Neural-network predictions for known or invented materials (not calculations)

non-crystalline silicon tantalum hafnium oxide (Ta/(Si+Ta+Hf) = 0.16, Hf/(Si+Ta+Hf) = 0.16) by ML-r2SCAN meta-GGA (remark: a learned potential made the glass) -> static dielectric constant 6.33
amorphous As13Se64Te23 by ML-r2SCAN meta-GGA (remark: a learned potential made the glass) -> static dielectric constant 15.9
non-crystalline zinc indium germanium gallium oxide (In/(Zn+In+Ge+Ga) = 0.25, Ge/(Zn+In+Ge+Ga) = 0.13, Ga/(Zn+In+Ge+Ga) = 0.06) by ML-r2SCAN meta-GGA (remark: a learned potential made the glass) -> static dielectric constant 13.1
non-crystalline Si0.841N0.159:H (56 at.% H, ρ = 2.264 g/cm³) by ML-r2SCAN meta-GGA (remark: a learned potential made the glass) -> static dielectric constant 9.9